crystal & space group & case & method & remark & result \\
\hline
MgEr on top of β-Ga$_2$O$_3$(010) & - & - & ML-DFT-r2SCAN & - & interface energy -4.95 J/m² \\
amorphous Ge$_{27}$Sb$_{22}$Se$_{51}$ & - & - & ML-r²SCAN+rVV10 & a learned potential made the glass & density 4.99 g/cm³ \\
Bi$_2$Ba$_6$SbP & P2$_1$/c & Ba vacancy hopping, ion charge: 2, path: the easiest & ML-r²SCAN on a learned potential's paths & - & migration barrier 0.69 eV \\
RuRh & P21/c & (100) surface & ML-DFT-r2SCAN & - & adsorption energy of H by r2SCAN -0.68 eV \\
CaNi$_2$Cl$_6$ (calcium nickel chloride) & Pbcn & (110) surface & ML-DFT-r2SCAN & - & surface energy 0.32 J/m² \\
Ti$_3$SiC$_2$(0001) (P6$_3$/mmc)/ZnS(100) (F$\bar{4}$3m) contact, lattice match 2 & - & - & ML-r²SCAN+rVV10 with HSE06 band edges & this method failed a lab check & electron barrier 1.35 eV \\
Sc$_3$H$_{14}$C$_{13}$SN$_4$O$_2$ & Cm & - & ML-r²SCAN+rVV10 & - & mean electron effective mass 7.7 electron masses \\
RaTiO$_3$ (radium titanium oxide) & P4mm & (110) surface & ML-r²SCAN+rVV10 & - & surface energy 1.26 J/m² \\
Co(0001)/YAlO$_3$(010) interface & - & - & ML-r²SCAN+rVV10 with HSE06 band edges & - & electron barrier 3.97 eV \\
Ga4SnS7 & Pc & N on S's site & ML-r²SCAN with HSE06 band edges & further charges may be stable & transition level above valence band (0/-1) 0.68 eV \\
ordered ScSe$_{0.8}$Te$_{0.2}$ & R$\bar{3}$m & - & ML-DFT-r2SCAN & - & shear modulus 41.2 GPa \\
InAlN (31.25% In)/ZnO grown on GaN(0001) & - & - & ML-HSE06+SOC & this method failed a lab check & hole barrier from the first layer into the second -0.10 eV \\
Ta-Co-Nb compound TaCo$_5$Nb & P4/mmm & (110) surface & ML-DFT-r2SCAN & - & surface energy 2.64 J/m² \\
TlLaIn4I8 & I-4 & (121) surface & ML-r²SCAN+rVV10 & - & surface energy 0.21 J/m² \\
Ca-Pd-Sn compound CaPdSn & Pnma & (210) surface & ML-DFT-r2SCAN & - & work function 3.54 eV \\
amorphous Fe92B8 & - & - & ML-DFT-r2SCAN & a learned potential made the glass & density 7.52 g/cm³ \\